Approximate values from a learned model for materials that may not exist.

ML-r2SCAN+rVV10 run on La₂PdTe₃ (Pnma) finished: electron mass parallel to the c-axis = 0.89 m₀
ML-r2SCAN+rVV10 run on glassy Si₂₃.₈La₇.₁Nb₃.₁O₆₆ (remark: a learned potential made the glass) finished: average cation coordination number = 4.69
ML-DFT (r2SCAN) run on V4GaAl3 (C2/m) finished: optical reflectivity R at 650 nm = 53.0 %
ML-DFT (r2SCAN) run on Y₂Ir₃PdSi₄ (P4̄m2) finished: product of resistivity and electron mean free path along the least favourable axis = 50.0 ×10⁻¹⁶ Ω m²